Estimates for ideal, clean interfaces

| Crystal | Functional | Work of separation [J/m²] |
|---|---|---|
| trigonal La$_{2}$O$_{3}$(0001)/BAs(110) | ML-predicted r2SCAN+rVV10 | 1.27 |
| Pnma Cr3C2(001) on Pm-3m FeCo(110) | ML-predicted r2SCAN+rVV10 | 4.78 |